Surrogate-model predictions

P4/mmm MnPt(110) on P63/mmc Ti2AlN(0001) | estimated r2SCAN+rVV10 | work of separation: 4.7 J m-2
cubic LuRh2(110) grown on cubic ZnTe(110) | estimated r2SCAN+rVV10 (remark: this method failed a lab check: work of separation) | work of separation: 1.9 J m-2
CuAu-I-type MnPt(101) grown on monoclinic SrAl4O7(100) | estimated r2SCAN+rVV10 (remark: this method failed a lab check: work of separation) | work of separation: 0.9 J m-2
t-HfO2(100) grown on orthorhombic Sr2SnS4(010) | estimated r2SCAN+rVV10 | work of separation: 1.1 J m-2
cubic Ge(110) grown on tetragonal CuInS2(101) | estimated r2SCAN+rVV10 | work of separation: 1.2 J m-2
orthorhombic PdSi(011) grown on cubic BAs(111)B | estimated r2SCAN+rVV10 (remark: this method failed a lab check: work of separation) | work of separation: 2.2 J m-2
CsCl-type YAg(111) grown on D03 LaMg3(111) | estimated r2SCAN+rVV10 | work of separation: 2.4 J m-2
hexagonal Sr(0001) grown on tetragonal Sr4As2O(101) | estimated r2SCAN+rVV10 (remark: this method failed a lab check: work of separation) | work of separation: 0.7 J m-2
tetragonal Zr3Ge(100) grown on cubic GaAs(100) | estimated r2SCAN+rVV10 (remark: this method failed a lab check: work of separation) | work of separation: 3.3 J m-2
δ-TaNi3(001) grown on hexagonal Na3P(10-10) | estimated r2SCAN+rVV10 (remark: this method failed a lab check: work of separation) | work of separation: 1.5 J m-2
orthorhombic Cu2GeTe3(010) grown on MgCu2-type YNi2(111) | estimated r2SCAN+rVV10 | work of separation: 2.5 J m-2
Pm-3m RuAl(100) on Imma Zn2SnO4(010) [spinel (110)] | estimated r2SCAN+rVV10 (remark: this method failed a lab check: work of separation) | work of separation: 3.6 J m-2
cubic TiIr3(110) grown on hexagonal TlInS2(10-12) | estimated r2SCAN+rVV10 (remark: this method failed a lab check: work of separation) | work of separation: 2.5 J m-2
Be(0001) on Ti-terminated Ti3SiC2(0001) (312 MAX type) | estimated r2SCAN+rVV10 (remark: this method has passed no lab check, and failed one on pairs that react) | work of separation: 4.3 J m-2
Sc(0001) on TiO2(110) (rutile structure) | estimated r2SCAN+rVV10 (remark: this method failed a lab check: a work of adhesion's change between two substrates) | work of separation: 3.6 J m-2
Ta(110) on SiC(110) (zinc blende structure) | estimated r2SCAN+rVV10 (remark: this method failed its lab check) | work of separation: 4.1 J m-2
Pmmn TaNi3(100) on I4/mmm HfH2(112) | estimated r2SCAN+rVV10 | work of separation: 3.6 J m-2
cubic SrTiO3(110) grown on cubic spinel ZnAl2S4(110) | estimated r2SCAN+rVV10 | work of separation: 1.1 J m-2
B1 ErAs(100) grown on rhombohedral CuAlO2(01-12) | estimated r2SCAN+rVV10 (remark: this method failed a lab check: work of separation) | work of separation: 0.9 J m-2
sodalite-type Ca4Al6O13(100) grown on cubic AgCl(100) | estimated r2SCAN+rVV10 | work of separation: 0.8 J m-2
monoclinic Co2Al9(011) grown on orthorhombic TcP3(100) | estimated r2SCAN+rVV10 (remark: this method failed a lab check: work of separation) | work of separation: 2.5 J m-2
cubic MgAg(100) grown on tetragonal RbN3(001) | estimated r2SCAN+rVV10 (remark: this method failed a lab check: work of separation) | work of separation: 0.6 J m-2
tetragonal Hf3Te2(001) grown on monoclinic Pt6Si5(001) | estimated r2SCAN+rVV10 | work of separation: 0.9 J m-2
cubic RuAl(100) grown on orthorhombic HfSi2(010) | estimated r2SCAN+rVV10 | work of separation: 6.3 J m-2